Estimated by a model fitted to DFT

crystal, theory, remark, result
Cr(110) on MoC(10−10) (tungsten carbide structure), ML-predicted r²SCAN+rVV10, "this method has passed no lab check, and failed one on pairs that react", work of separation (WoS) 5.3 J m⁻²
Bi2Ru2O7 (111) grown on hexagonal ZnS (10-10) [4H polytype], ML-predicted r²SCAN+rVV10, this method failed a lab check: work of separation, work of interfacial separation 1.06 J m⁻²
Pnma LaScO3(100) on Cmc21 BaMgF4(010), ML-predicted r²SCAN+rVV10, -, work of interfacial separation 1.07 J m⁻²
Pnma Ru4Si3(001) on P6/mmm YCo5(10-10), ML-predicted r²SCAN+rVV10, -, work of interfacial separation 4.5 J m⁻²
W (110) bonded to rutile-type MgF2 (101), ML-predicted r²SCAN+rVV10, this method failed a lab check: a work of adhesion's change between two substrates, work of separation (WoS) 0.78 J m⁻²
Cmcm Sr3Sn2O7(100) on Pbca PdS2(001), ML-predicted r²SCAN+rVV10, -, work of interfacial separation 0.55 J m⁻²
C2/c Ba2ZnO3(001) on P213 ZrOS(100), ML-predicted r²SCAN+rVV10, -, work of interfacial separation 1.98 J m⁻²
HfSe2 (0001) grown on BaS (100), ML-predicted r²SCAN+rVV10, -, work of interfacial separation 0.39 J m⁻²
YGe3 (010) grown on TiRe (100), ML-predicted r²SCAN+rVV10, -, work of interfacial separation 4.52 J m⁻²
Cu3Al (001) grown on TiRu (100), ML-predicted r²SCAN+rVV10, -, work of interfacial separation 3.75 J m⁻²
Pm-3m TmMg(100) on P42/ncm AuI(001), ML-predicted r²SCAN+rVV10, this method failed a lab check: work of separation, work of interfacial separation 2.19 J m⁻²
Pnma Co2Si(101) on P63/mcm Ti5Si3(10-11), ML-predicted r²SCAN+rVV10, -, work of interfacial separation 4.75 J m⁻²
Cu2CdSiTe4 (001) grown on cubic CuI (100), ML-predicted r²SCAN+rVV10, -, work of interfacial separation 0.78 J m⁻²
CuS (0001) grown on Hf (10-11), ML-predicted r²SCAN+rVV10, -, work of interfacial separation 3.45 J m⁻²
Pb (111) grown on HfSi2 (010), ML-predicted r²SCAN+rVV10, -, work of interfacial separation 1.99 J m⁻²
ZrH2 (101) grown on Co2Si (100), ML-predicted r²SCAN+rVV10, -, work of interfacial separation 3.38 J m⁻²
PaAs (100) grown on Ti2AlN (0001), ML-predicted r²SCAN+rVV10, -, work of interfacial separation 3.19 J m⁻²
HoTl (110) grown on RbLuO2 (10-14), ML-predicted r²SCAN+rVV10, this method failed a lab check: work of separation, work of interfacial separation 1.04 J m⁻²
Pt (110) grown on cubic GeTe (110), ML-predicted r²SCAN+rVV10, this method failed a lab check: work of separation, work of interfacial separation 2.96 J m⁻²
Hf5Si3 (0001) grown on LiGa (111), ML-predicted r²SCAN+rVV10, -, work of interfacial separation 2.88 J m⁻²
YGa2 (11-20) grown on Ni3Sn4 (20-1), ML-predicted r²SCAN+rVV10, -, work of interfacial separation 2.21 J m⁻²
Zr2Ni (101) grown on KCuO2 (110), ML-predicted r²SCAN+rVV10, this method failed a lab check: work of separation, work of interfacial separation 4.91 J m⁻²
HfSi (210) grown on Rb2PtC2 (10-10), ML-predicted r²SCAN+rVV10, this method failed a lab check: work of separation, work of interfacial separation 0.43 J m⁻²
Pd2Si (11-21) grown on BaNiO3 (10-10), ML-predicted r²SCAN+rVV10, this method failed a lab check: work of separation, work of interfacial separation 1.2 J m⁻²